Estimates, from a fitted model

Columns: ML-estimated average volume per atom [Å³]; ML-estimated shear modulus G [GPa]
H4C8I2OF4: 14.57 3.75
intermetallic Ca$_{2.92}$Tm$_{1.08}$Bi$_{3}$: 31.1 25.8
Ni4AlSbO8: 10.04 87
Ta0.4Nb0.6Ag7Se6: 23.2 12.0
CoCrH$_{14}$O$_{8}$F$_{4}$: 8.78 15.6
ZnAs4O11: 12.44 38.9
CaAl2P2O8F2: 10.90 67
Cs$_{2}$SCl$_{6}$: 29.6 7.0